crystal & theory & remark & ideal work of separation (W_sep) [J m-2] \\
\hline
Pm-3n V3Sb(100) on Fm-3m MgO(100) & ML-r²SCAN+rVV10 & this method failed a lab check & 1.2 \\